Sr3Y2Si3 (space group P63/mcm) | ML-r2SCAN | daylight through a 10 nm film 28.8 %
KCeP4O12 (space group C2/c), (2 0 -1) face, from the bulk band edges | ML-HSE06 | electron affinity 2.92 eV
Y2GePt3Si4 (space group P-4m2) | ML-r2SCAN | Young's modulus 115 GPa
ScMn4Ga3 (space group P4/mmm) | ML-r2SCAN | colour CIELAB (L*) 77.5
Ca2Cu3W4 (space group Fmmm) | ML-r2SCAN | resistivity times mean free path along best axis 13.0 ×10⁻¹⁶ Ω m²
ScTeGe2 (space group P4/nmm) | ML-r2SCAN | hydrostatic bulk modulus 58 GPa
C15H20O3 (space group P-1) | ML-r²SCAN shifted to the HSE06 gap | refractive index at long wavelengths 1.65
Hf3Zn2Ir3 (space group Cmcm) | ML-r2SCAN | interband ε2 (1 eV) 35.4
HfWMoAu (space group R-3) | ML-r2SCAN | cohesive energy 5.98 eV/atom
Ca2Y5Ti6Ni8Ir9 (space group R-3m) | ML-r2SCAN | resistivity times mean free path along best axis 23.8 ×10⁻¹⁶ Ω m²
Zr3Ag2Pd3Au4 (space group Pm) | ML-r2SCAN | reflectance (550 nm) 50.1 %
R-3m MgB9N(10-11) on C2/c NdNbO4(010) | ML-r²SCAN+rVV10 with HSE06 band edges (remark: 4f levels left out) | conduction offset (film less substrate) 0.51 eV